Approximate values: calculated results with some random noise added.

According to approximate DFT (r2SCAN), the energy relative to the main interface site (in place of Ga, in the fifth atomic layer of GaN) for interfacial Sn occupying Ga or In lattice sites in the In0.25Ga0.75N/GaN(0001) heterostructure (impurity sheet density 2.85×10¹⁴ cm⁻²) equals 0.2 eV.
The short answer is that the approximate hybrid DFT (HSE06) binding energy (positive if they attract) (between neutral defects) for a N-for-O substitution paired with a C-for-Al substitution (NO–CAl) in alpha-aluminium oxide (R-3c) is 4.8 eV.
Within approximate DFT (r2SCAN), the migration barrier (along [0 0 1]) for C migration by the interstitial mechanism in HfO2 (P21/c, monoclinic, charge +4) comes to 0.99 eV.
Property: binding energy (positive if they attract) (between neutral defects); system: a Si-for-Hf substitution paired with a Sc-for-Hf substitution (SiHf–ScHf) in HfZrO4 (hafnium zirconate) (Pc, alloy with ordered site occupancy); approximate hybrid DFT (HSE06) value: 1.02 eV.
Here the partition energy (inside Si0.75Ge0.25 less inside Si) for sulfur substituted for germanium or silicon at the interface of Si0.75Ge0.25 grown on Si(001) (impurity sheet density 1.69×10¹⁴ cm⁻²) (remark: the alloy is an ordered stand-in) is given by approximate hybrid DFT (HSE06) as about -0.1 eV.
For the segregation energy (from the interior of Si) for Ga_Ge or Ga_Si at the Ge/Si(110) interface (impurity sheet density 1.59×10¹⁴ cm⁻²), the approximate DFT (r2SCAN) value is -0.46 eV.
The value we adopt for the approximate hybrid DFT (HSE06) binding energy (positive if they attract) (between neutral defects) of a H interstitial defect paired with a C-for-P substitution (H_i–C_P) in zincblende indium monophosphide is 3.3 eV.
Checked the approximate DFT (r2SCAN) activation energy of diffusion for migration of the Ru_Ag–Vac_Ag pair in Ag (metallic silver) (Fm-3m, fcc) and got about 1.92 eV.
